# ML estimates for possibly hypothetical materials

Within ML-r2SCAN, amorphous SiO2/HfO2 with an oxide layer of 75% Tc and 25% Sc (remark: a learned potential made the glass; this method failed a lab check; the HfO2 is largely crystalline) is found to have a ΔVt of -0.186 V.

amorphous SiO2/HfO2 with an oxide layer of 75% Zr and 25% Mg was studied in ML-r2SCAN (remark: a learned potential made the glass; this method failed a lab check; the HfO2 is largely crystalline), where its ΔVt equals -0.137 V.

Within ML-r2SCAN, SiO₂/HfO₂ (amorphous, oxide dipole layer with V/Ga = 75/25) (remark: a learned potential made the glass; this method failed a lab check; the HfO2 is largely crystalline) is found to have a ΔVt of -0.105 V.

SiO₂/HfO₂ (amorphous, oxide dipole layer with Eu/Mg = 50/50) was studied in ML-r2SCAN (remark: a learned potential made the glass; this method failed a lab check; the HfO2 is largely crystalline), where its ΔVt equals -0.396 V.

Within ML-r2SCAN, amorphous SiO2/HfO2 with an oxide layer of 75% Y and 25% Be (remark: a learned potential made the glass; this method failed a lab check; the HfO2 is largely crystalline) is found to have a ΔVt of -0.304 V.

Within ML-r2SCAN, SiO₂/HfO₂ (amorphous, oxide dipole layer with Tl/Sc = 75/25) (remark: a learned potential made the glass; this method failed a lab check; the HfO2 is largely crystalline) is found to have a ΔVt of -1.001 V.

SiO₂/HfO₂ (amorphous, oxide dipole layer with Ho/Sc = 50/50) was studied in ML-r2SCAN (remark: a learned potential made the glass; this method failed a lab check; the HfO2 is largely crystalline), where its ΔVt equals -0.247 V.

Within ML-r2SCAN, amorphous SiO2/HfO2 with an oxide layer of 50% Po and 50% Sr (remark: a learned potential made the glass; this method failed a lab check; the HfO2 is largely crystalline) is found to have a ΔVt of -1.093 V.

amorphous SiO2/HfO2 with an oxide layer of 75% Gd and 25% Bi was studied in ML-r2SCAN (remark: a learned potential made the glass; this method failed a lab check; the HfO2 is largely crystalline), where its ΔVt equals -0.570 V.

SiO₂/HfO₂ (amorphous, oxide dipole layer with Na/Al = 75/25) was studied in ML-r2SCAN (remark: a learned potential made the glass; this method failed a lab check; the HfO2 is largely crystalline), where its ΔVt equals -1.206 V.

SiO₂/HfO₂ (amorphous, oxide dipole layer with La/P = 50/50) was studied in ML-r2SCAN (remark: a learned potential made the glass; this method failed a lab check; the HfO2 is largely crystalline), where its ΔVt equals -0.490 V.

amorphous SiO2/HfO2 with an oxide layer of 75% In and 25% Li was studied in ML-r2SCAN (remark: a learned potential made the glass; this method failed a lab check; the HfO2 is largely crystalline), where its ΔVt equals -0.423 V.

Within ML-r2SCAN, amorphous SiO2/HfO2 with an oxide layer of 75% Ga and 25% Pa (remark: a learned potential made the glass; this method failed a lab check; the HfO2 is largely crystalline) is found to have a ΔVt of 0.076 V.

Within ML-r2SCAN, SiO₂/HfO₂ (amorphous, oxide dipole layer with Ta/La = 75/25) (remark: a learned potential made the glass; this method failed a lab check; the HfO2 is largely crystalline) is found to have a ΔVt of -0.264 V.

SiO₂/HfO₂ (amorphous, oxide dipole layer with Sm/Sn = 75/25) was studied in ML-r2SCAN (remark: a learned potential made the glass; this method failed a lab check; the HfO2 is largely crystalline), where its ΔVt equals -0.395 V.

Within ML-r2SCAN, SiO₂/HfO₂ (amorphous, oxide dipole layer with Dy/Li = 75/25) (remark: a learned potential made the glass; this method failed a lab check; the HfO2 is largely crystalline) is found to have a ΔVt of -0.568 V.

Within ML-r2SCAN, SiO₂/HfO₂ (amorphous, oxide dipole layer with Yb/Ce = 75/25) (remark: a learned potential made the glass; this method failed a lab check; the HfO2 is largely crystalline) is found to have a ΔVt of -0.298 V.

Within ML-r2SCAN, an amorphous SiO₂/HfO₂ stack with an oxide layer whose cations are 50% strontium and 50% titanium at a combined areal density of 3.6×10¹⁴ cm⁻² (remark: a learned potential made the glass; this method failed a lab check; the HfO2 is largely crystalline) is found to have a ΔVt of -0.628 V.

SiO₂/HfO₂ (amorphous, oxide dipole layer with Mg/V = 75/25) was studied in ML-r2SCAN (remark: a learned potential made the glass; this method failed a lab check; the HfO2 is largely crystalline), where its ΔVt equals -0.272 V.

SiO₂/HfO₂ (amorphous, oxide dipole layer with Po/Y = 50/50) was studied in ML-r2SCAN (remark: a learned potential made the glass; this method failed a lab check; the HfO2 is largely crystalline), where its ΔVt equals -0.736 V.

Within ML-r2SCAN, SiO₂/HfO₂ (amorphous, oxide dipole layer with Sn/Zr = 75/25) (remark: a learned potential made the glass; this method failed a lab check; the HfO2 is largely crystalline) is found to have a ΔVt of -0.057 V.

Within ML-r2SCAN, SiO₂/HfO₂ (amorphous, oxide dipole layer with Tb/Tc = 75/25) (remark: a learned potential made the glass; this method failed a lab check; the HfO2 is largely crystalline) is found to have a ΔVt of -0.350 V.

amorphous SiO2/HfO2 with an oxide layer of 50% C and 50% La was studied in ML-r2SCAN (remark: a learned potential made the glass; this method failed a lab check; the HfO2 is largely crystalline), where its ΔVt equals -0.609 V.

Within ML-r2SCAN, SiO₂/HfO₂ (amorphous, oxide dipole layer with V/Bi = 75/25) (remark: a learned potential made the glass; this method failed a lab check; the HfO2 is largely crystalline) is found to have a ΔVt of -0.370 V.

SiO₂/HfO₂ (amorphous, oxide dipole layer with Rb/Y = 75/25) was studied in ML-r2SCAN (remark: a learned potential made the glass; this method failed a lab check; the HfO2 is largely crystalline), where its ΔVt equals -1.736 V.

Within ML-r2SCAN, SiO₂/HfO₂ (amorphous, oxide dipole layer with C/W = 75/25) (remark: a learned potential made the glass; this method failed a lab check; the HfO2 is largely crystalline) is found to have a ΔVt of -0.447 V.

SiO₂/HfO₂ (amorphous, oxide dipole layer with Po/Mo = 50/50) was studied in ML-r2SCAN (remark: a learned potential made the glass; this method failed a lab check; the HfO2 is largely crystalline), where its ΔVt equals -0.810 V.

SiO₂/HfO₂ (amorphous, oxide dipole layer with Yb/Be = 75/25) was studied in ML-r2SCAN (remark: a learned potential made the glass; this method failed a lab check; the HfO2 is largely crystalline), where its ΔVt equals -0.227 V.

SiO₂/HfO₂ (amorphous, oxide dipole layer with Th/Ra = 75/25) was studied in ML-r2SCAN (remark: a learned potential made the glass; this method failed a lab check; the HfO2 is largely crystalline), where its ΔVt equals -0.646 V.

SiO₂/HfO₂ (amorphous, oxide dipole layer with B/Bi = 75/25) was studied in ML-r2SCAN (remark: a learned potential made the glass; this method failed a lab check; the HfO2 is largely crystalline), where its ΔVt equals -0.454 V.

Within ML-r2SCAN, amorphous SiO2/HfO2 with an oxide layer of 50% Al and 50% Na (remark: a learned potential made the glass; this method failed a lab check; the HfO2 is largely crystalline) is found to have a ΔVt of -0.846 V.